Within ML-r2SCAN+rVV10 with HSE06 band edges, P63/mmc C(0001) on Fm-3m LiH(100), fit 2 (remark: this method failed a lab check) is found to have an E_c − E_F at the interface of 3.23 eV. amorphous Ge25Sb5S70 was studied in ML-r2SCAN+D3 (remark: a learned potential made the glass), where its ΔE_form equals -0.22 eV atom⁻¹. MoSi₃ on top of SiO₂ was studied in ML-r2SCAN (remark: a learned potential made the glass), where its work of separation with slabs frozen at the interface geometry equals 0.45 J/m². glassy YTaNbOx (Y:Ta:Nb = 44:30:26) was studied in ML-r2SCAN+rVV10 (remark: a learned potential made the glass), where its Young's modulus of elasticity equals 100 GPa.